Estimated by a model fitted to DFT

[ML-estimated r2SCAN+rVV10] NiSi2 (111)/Sc5Si3 (0001): work of separation = 2.67 J/m²
[ML-estimated r2SCAN+rVV10] Hf5Si3 (10-10)/CaZrO3 (100) (remark: this method failed a lab check: work of separation): work of separation = 2.46 J/m²
[ML-estimated r2SCAN+rVV10] ZrTe (10-10)/Ir3Ge7 (110): work of separation = 0.99 J/m²
[ML-estimated r2SCAN+rVV10] AgLaOS (001)/LaYO3 (100): work of separation = 1.01 J/m²
[ML-estimated r2SCAN+rVV10] TaSi2 (10-10)/Zr5Ge3 (10-10): work of separation = 3.92 J/m²
[ML-estimated r2SCAN+rVV10] PtSn (10-10)/Cu2ZnGeSe4 (101) (remark: this method failed a lab check: work of separation): work of separation = 1.16 J/m²
[ML-estimated r2SCAN+rVV10] Li (110)/Ti-terminated Ti2SC (0001) stack (remark: this method has passed no lab check, and failed one on pairs that react): work of separation = 2.15 J/m²
[ML-estimated r2SCAN+rVV10] In4Te3 (010)/Cu2CdGeTe4 (001): work of separation = 0.35 J/m²
[ML-estimated r2SCAN+rVV10] Zr (10-10)/InPS4 (100) (remark: this method failed a lab check: work of separation): work of separation = 3.12 J/m²
[ML-estimated r2SCAN+rVV10] Ir3Si (110)/Cu (111): work of separation = 4.12 J/m²
[ML-estimated r2SCAN+rVV10] Pd5B2 (201)/cubic C (111) (remark: this method failed a lab check: work of separation): work of separation = 4.14 J/m²
[ML-estimated r2SCAN+rVV10] Ta (111)/MgI2 (0001) (remark: this method failed a lab check: work of separation): work of separation = 0.47 J/m²
[ML-estimated r2SCAN+rVV10] Fm-3m YSe(100) on Pnnm NiSb2(101): work of separation = 1.44 J/m²
[ML-estimated r2SCAN+rVV10] PaAs2 (001)/Al (111): work of separation = 1.29 J/m²
[ML-estimated r2SCAN+rVV10] BaNbO3 (100)/LaYO3 (100) (remark: this method failed a lab check: work of separation): work of separation = 1.39 J/m²
[ML-estimated r2SCAN+rVV10] InGaSb2 (001) [zincblende (100)]/NaCl (100): work of separation = 0.24 J/m²
[ML-estimated r2SCAN+rVV10] SiSe2 (010)/Sr3Sn2O7 (100): work of separation = 0.32 J/m²
[ML-estimated r2SCAN+rVV10] Al3Sc(111) on LaInO3(001) (orthorhombic perovskite structure) (remark: this method failed a lab check: a work of adhesion's change between two substrates): work of separation = 2.16 J/m²
[ML-estimated r2SCAN+rVV10] Ag (110)/BaNbO3 (110): work of separation = 1.2 J/m²
[ML-estimated r2SCAN+rVV10] AlInAs2 (100) [zincblende (110)]/InN (11-20): work of separation = 1.59 J/m²
[ML-estimated r2SCAN+rVV10] ZrS (001)/HfB12 (100): work of separation = 2.22 J/m²
[ML-estimated r2SCAN+rVV10] β-Co (110)/Y3TaO7 (110) (remark: this method failed a lab check: work of separation): work of separation = 1.58 J/m²
[ML-estimated r2SCAN+rVV10] Mo3Ga (110)/Nb4O5 (100): work of separation = 4.01 J/m²
[ML-estimated r2SCAN+rVV10] FeNi3 (100)/Ta2Si (101): work of separation = 4.7 J/m²